# Machine-learning estimates (not simulated directly)

Q: What does ML-r2SCAN+rVV10 with HSE06 band edges give for a hexagonal YSi2(10-10)/cubic Si(110) stack, fit 2 (remark: this method failed a lab check)?
A: The electron injection barrier is 0.5 eV.

Q: What does ML-r2SCAN give for Ni2Pd4GaSi5 in Pmn2_1, No. 31?
A: The shear modulus μ is 66 GPa.